Machine-learning estimates, not calculations

When a PdAs₂(110) (Pa-3)/Hf₂Te(100) (C2/m) stack is calculated with ML-predicted r2SCAN+rVV10, the work of separation W_sep is 1.65 J/m². We ran ML-predicted r2SCAN+rVV10 on a Cu₃TaTe₄(110) (P-43m)/ScAlN₂(010) (Pmc2₁) [wurtzite (10-10)] stack and found that its work of separation W_sep is 1.16 J/m². We ran ML-predicted r2SCAN+rVV10 on a FeNi₃(110) (Pm-3m)/TaSe₃(10-2) (P2₁/m) stack and found that its work of separation W_sep is 2.36 J/m². We ran ML-predicted r2SCAN+rVV10 on a ZrTe₅(010) (Cmcm)/Ta₄AlC₃(0001) (P6₃/mmc) stack and found that its work of separation W_sep is 1.8 J/m². When Pm-3m BaMoO3(100) on Pnma CoB(210) is calculated with ML-predicted r2SCAN+rVV10, the work of separation W_sep is 2.31 J/m². When a Ti₃Ge(101) (I-4)/GaN(11-20) (P6₃mc) stack is calculated with ML-predicted r2SCAN+rVV10 (remark: this method failed a lab check: work of separation), the work of separation W_sep is 3.34 J/m². When P63/mmc Nb2AlC(0001) on Pnma ZrGe(001) is calculated with ML-predicted r2SCAN+rVV10, the work of separation W_sep is 3.91 J/m². When a BaZnOS(001) (Cmcm)/ZrSe₂(0001) (P-3m1) stack is calculated with ML-predicted r2SCAN+rVV10, the work of separation W_sep is 0.35 J/m². When Pmn21 TaIrTe4(001) on P63/mmc V2AlC(0001) is calculated with ML-predicted r2SCAN+rVV10, the work of separation W_sep is 1.88 J/m². When a Pt(100) (Fm-3m)/SrNbO₃(101) (Pnma) stack is calculated with ML-predicted r2SCAN+rVV10, the work of separation W_sep is 3.27 J/m². We ran ML-predicted r2SCAN+rVV10 on Pm-3m Sr3SnO(110) on P42/nmc ZrO2(100) (remark: this method failed a lab check: work of separation) and found that its work of separation W_sep is 1.29 J/m². We ran ML-predicted r2SCAN+rVV10 on P6322 BaAl2O4(0001) on Pnma GeSe(100) and found that its work of separation W_sep is 0.7 J/m². When a CsICl₂(01-12) (R-3m)/Si(110) (Fd-3m) stack is calculated with ML-predicted r2SCAN+rVV10, the work of separation W_sep is 1.5 J/m². We ran ML-predicted r2SCAN+rVV10 on a PtSn(10-10) (P6₃/mmc)/MnPS₃(001) (C2/m) stack (remark: this method failed a lab check: work of separation) and found that its work of separation W_sep is 0.35 J/m². When a ZnF₂(101) (P4₂/mnm)/Rb₂S(111) (Fm-3m) stack is calculated with ML-predicted r2SCAN+rVV10, the work of separation W_sep is 0.39 J/m². When an Al₃Sc(111)/CrB-structured YSi(010) stack is calculated with ML-predicted r2SCAN+rVV10 (remark: this method has passed no lab check, and failed one on pairs that react), the work of separation W_sep is 1.81 J/m². When a Ti₂C(100) (Fd-3m)/VIr₃(100) (Pm-3m) stack is calculated with ML-predicted r2SCAN+rVV10, the work of separation W_sep is 5 J/m². We ran ML-predicted r2SCAN+rVV10 on Pm-3n Nb3Sn(100) on Fm-3m YB12(100) and found that its work of separation W_sep is 5.13 J/m². When an YB₁₂(111) (Fm-3m)/Ca(100) (Fm-3m) stack is calculated with ML-predicted r2SCAN+rVV10, the work of separation W_sep is 2.95 J/m². We ran ML-predicted r2SCAN+rVV10 on P213 PtAl(110) on P63/mmc PtSn(10-10) and found that its work of separation W_sep is 2.51 J/m². When Fd-3m PrPt2(100) on Fd-3m MgAl2O4(100) is calculated with ML-predicted r2SCAN+rVV10 (remark: this method failed a lab check: work of separation), the work of separation W_sep is 2.91 J/m². When a HfW₂(100) (Fd-3m)/MgSe(100) (Fm-3m) stack is calculated with ML-predicted r2SCAN+rVV10 (remark: this method failed a lab check: work of separation), the work of separation W_sep is 2.46 J/m². We ran ML-predicted r2SCAN+rVV10 on a Pt(111) (Fm-3m)/FeAl₆(001) (Cmcm) stack and found that its work of separation W_sep is 5 J/m². When a Co₂MnGa(110) (Fm-3m)/Si(110) (Fd-3m) stack is calculated with ML-predicted r2SCAN+rVV10 (remark: this method failed a lab check: work of separation), the work of separation W_sep is 3.56 J/m².